# Predictions of a model fitted to DFT for real and hypothetical materials

1. orthorhombic VTe$_{5}$ (space group Cmcm), (041) face: ML-RPBE ΔE_H (RPBE) 0.71 eV
2. tetragonal InAg$_{3}$La$_{4}$ (space group I4/mmm): ML-DFT-r2SCAN plasma frequency 3.08 eV
3. Ba5MgNi4Ag2Pt2 (space group I4mm): ML-DFT-r2SCAN formation enthalpy -0.26 eV per atom
4. cuspidine-type Ga$_{2}$Pr$_{4}$O$_{9}$: ML-DFT-r2SCAN electron effective mass m* 0.49 m0
5. tetragonal MoHfN$_{2}$ (space group P4/mmm): ML-DFT-r2SCAN room-temperature resistivity 28.6 μΩ·cm
6. trigonal GdNaCs$_{2}$H$_{2}$F$_{4}$ (space group P$\bar{3}$m1), (01$\bar{1}$3) face, from the bulk band edges: ML-DFT-r2SCAN E$_{vac}$ − E$_{VBM}$ 4.38 eV
7. Bi2GeO5 (space group Cmc21): ML-r2SCAN+rVV10 shear elastic modulus 46.8 GPa
8. Sr2Pt6GeSi (space group C2/m): ML-DFT-r2SCAN plasma frequency 3.46 eV
9. melt-quenched amorphous Hf$_{0.52}$Al$_{0.48}$O$_{0.76}$N$_{0.67}$: ML-r2SCAN+rVV10 (remark: a learned potential made the glass) mass density ρ$_{m}$ 7.25 g/cm^3
10. ZnGeTe3 (space group P-31m): ML-DFT-r2SCAN shear elastic modulus 10.8 GPa
11. C12H17W4O6P (space group Pmn21): ML-r2SCAN+rVV10 electron effective mass m* 5.0 m0
12. trigonal ordered Ga$_{0.75}$Al$_{0.25}$P (space group P312), Ga-site Fe, growth conditions most conducive to defect formation: ML-r2SCAN with HSE06 band edges (remark: further charges may be stable) defect formation energy at mid-gap 1.36 eV